Estimates for ideal, clean interfaces

C2/m CuAl(001) on Pm-3m KMgF3(100) was studied in ML-r2SCAN+rVV10 (remark: this method failed a lab check: work of separation), where its ideal work of separation equals 0.8 J/m².